Properties predicted by machine learning

Calculations on Au7 Mo4 Pd8 Ta5 Zn4 [No. 99] with ML-DFT (r2SCAN) yield an elastic constant (C33) of 230 GPa.
With ML-r2SCAN shifted to the HSE06 gap, we obtain for O6 S1 W1 [No. 14] a refractive index at 589 nm of 2.1.
Calculations on the strontium tin hafnium sulfide Sr2SnHfS5 [No. 36] with ML-DFT (r2SCAN) yield a hole mass (along c) of 0.3 m_e.
Calculations on Se vacancy in AgGa2AsSe2 [I-4m2] with ML-hybrid DFT (HSE06) (remark: further charges may be stable) yield a transition level below conduction band (0/-1) of 0.2 eV.
Calculations on Cr1 Si1 Te3 [No. 148] with ML-r2SCAN+rVV10 yield a volume of 28 Å³/atom.
Calculations on the indium scandium chromium oxide InScCr2O6 [No. 146] with ML-r2SCAN+U yield a highest longitudinal phonon frequency at gamma of 678 cm-1.
Calculations on C2/c YNbO4(010) on P63mc GaN(11-20) with ML-r2SCAN+rVV10 with HSE06 band edges yield a conduction offset (film less substrate) of 0.2 eV.
Calculations on Ac4MnSe7 [Cm] with ML-r2SCAN+rVV10 yield an elastic constant (C66) of 26 GPa.
Calculations on the yttrium silver selenide YAg3Se3 [No. 148] with ML-r2SCAN shifted to the HSE06 gap yield a refractive index at 589 nm (along c) of 3.3.
Calculations on As2 Br3 Mg1 O5 Y2 [No. 47] with ML-DFT (r2SCAN) yield an elastic constant (C33) of 90 GPa.
Calculations on the Sm-Ca compound SmCa2 [No. 194] with ML-DFT (r2SCAN) yield an elastic constant (C11) of 42 GPa.
Calculations on the Hf-Pd-Ni-Ir compound HfPdNiIr [No. 216] with ML-DFT (r2SCAN) yield a volume of 15 Å³/atom.
Calculations on a-Co51Ni21Nb17W11 with ML-DFT (r2SCAN) (remark: a learned potential made the glass) yield a mean coordination of 12.
With ML-DFT (r2SCAN), we obtain for BaCu9Si4 [I4/mcm] a permittivity at 633 nm (ε1) of -1.
Calculations on the Sc-Pt-Rh compound Sc2Pt9Rh16 [No. 71] with ML-DFT (r2SCAN) yield a width of hyperbolic range of 0.00 eV.
With ML-r2SCAN+rVV10 and HSE06, we obtain for Ba1 Ge1 S3 Sr1 [No. 63] an ionic permittivity of 12.
Calculations on As4 Ge1 Sn8 [No. 198] with ML-r2SCAN and r2SCAN+rVV10 yield a highest polar longitudinal frequency of 221 cm-1.
With ML-r2SCAN+rVV10, we obtain for the nickel gold telluride NiAuTe4 [No. 12] an interband ε2 (3 eV) of 8.
With ML-r2SCAN+rVV10 with HSE06 band edges, we obtain for InPS4(100)/TiO2(100) (P42/mnm), coincidence cell 2 a conduction offset (film less substrate) of 1.1 eV.
With ML-r2SCAN+U+rVV10, we obtain for B2 Cr5 Fe1 O25 Sn6 [No. 2] a largest atomic moment of 3.5 μB.
With ML-r2SCAN+rVV10, we obtain for an AgMg(110) coating on LaScO3(010) (remark: this method failed a lab check) a contact angle of 55 degrees.
With ML-DFT (r2SCAN), we obtain for B4 Ca3 Fe6 O18 [No. 7] a transverse sound speed of 3.8 km/s.
Calculations on a C atom occupying an O lattice site in F1 O3 P1 Sn1 [No. 14] with ML-r2SCAN+rVV10 with HSE06 band edges (remark: further charges may be stable) yield a transition level below conduction band (0/-1) of 2.8 eV.
Calculations on the gadolinium oxide Gd4O [No. 221] with ML-r2SCAN+rVV10 yield an elastic constant (C44) of 42 GPa.